ML estimates for known or invented materials (not simulated directly).

| Crystal | Method | Remark | Work of interfacial separation [J m-2] |
|---|---|---|---|
| zirconium tritelluride (001) grown on niobium pentoxide (001) | ML-r2SCAN+rVV10 | this method failed a lab check | 0.30 |